Predictions of a model fitted to DFT for real and hypothetical materials (not first-principles results).

tetragonal CaMg₃₀O₃₂Ti (P4/mmm, no. 123) by ML-r2SCAN+U => vibrational free energy at 200 K 68.8 meV/atom
Sn6SeS4 (P-3m1) by ML-r2SCAN+rVV10 => vibrational free energy at 200 K -10.6 meV/atom
triclinic AlHLiO₅V (P1̄, no. 2) by ML-r2SCAN meta-GGA => vibrational free energy at 200 K 102.9 meV/atom
CaCdH4 (P31c) by ML-r2SCAN meta-GGA => vibrational free energy at 200 K 118.5 meV/atom
Hf2ZrC3 (P-3m1) by ML-r2SCAN meta-GGA => vibrational free energy at 200 K 58.0 meV/atom
cubic Fe₄P (Pm3̄m, no. 221) by ML-r2SCAN meta-GGA => vibrational free energy at 200 K 26.4 meV/atom
orthorhombic BiLiSe₂Ti₂ (Cmcm, no. 63) by ML-r2SCAN meta-GGA => vibrational free energy at 200 K 10.2 meV/atom
cubic Co₄Cu₃O₁₂Sc (Im3̄, no. 204) by ML-r2SCAN+U => vibrational free energy at 200 K 73.2 meV/atom
trigonal B₁₂Ba₃Be₄LaNi₄ (P321, no. 150) by ML-r2SCAN meta-GGA => vibrational free energy at 200 K 71.2 meV/atom
triclinic As₃O₄P₃S₄ (P1̄, no. 2) by ML-r2SCAN meta-GGA => vibrational free energy at 200 K 43.4 meV/atom
monoclinic Ag₈Al₃Ga₂ (C2/m, no. 12) by ML-r2SCAN meta-GGA => vibrational free energy at 200 K -6.3 meV/atom
cubic ErHfO₇TiTm (Fm3̄, no. 202) by ML-r2SCAN meta-GGA => vibrational free energy at 200 K 49.7 meV/atom
rhombohedral As₂SeTe₂ (R3m, no. 160) by ML-r2SCAN+rVV10 => vibrational free energy at 200 K -17.5 meV/atom
tetragonal Mg₃₀O₃₂VZn (P4/mmm, no. 123) by ML-r2SCAN+U => vibrational free energy at 200 K 69.4 meV/atom
rhombohedral CPt₃Te (R3̄, no. 148) by ML-r2SCAN meta-GGA => vibrational free energy at 200 K 10.1 meV/atom
Ag2HgI4 (P2) by ML-r2SCAN+rVV10 => vibrational free energy at 200 K -44.2 meV/atom